Estimates for ideal, clean interfaces

Q: What does ML-predicted r2SCAN+rVV10 give for the cubic NiAl(110)/matlockite-type CaHBr(001) interface (remark: this method failed a lab check: work of separation)?
A: The ideal work of separation is 0.23 J/m².

Q: What does ML-predicted r2SCAN+rVV10 give for the cubic HoTl(111)/tetragonal Nb3Si2(110) interface?
A: The ideal work of separation is 3.15 J/m².

Q: What does ML-predicted r2SCAN+rVV10 give for the cubic ZrIr3(100)/hexagonal VB2(10-11) interface?
A: The ideal work of separation is 4.7 J/m².

Task: estimate the ML-predicted r2SCAN+rVV10 result for the orthorhombic Ti9Se2(100)/rhombohedral RbNdO2(10-14) interface (remark: this method failed a lab check: work of separation).
Answer: ideal work of separation 1.43 J/m²

Task: estimate the ML-predicted r2SCAN+rVV10 result for the CrSi2-type NbGe2(0001)/trigonal CaMg2As2(0001) interface (remark: this method failed a lab check: work of separation).
Answer: ideal work of separation 1.22 J/m²

Q: What does ML-predicted r2SCAN+rVV10 give for the cubic CoAl2O4(111)/ilmenite-type CaSnO3(0001) interface?
A: The ideal work of separation is 1.16 J/m².

Task: estimate the ML-predicted r2SCAN+rVV10 result for the cubic Laves phase LuIr2(110)/body-centered cubic V(100) interface.
Answer: ideal work of separation 5.4 J/m²

Q: What does ML-predicted r2SCAN+rVV10 give for F-43m CuBr(110) on F-43m InP(110)?
A: The ideal work of separation is 0.99 J/m².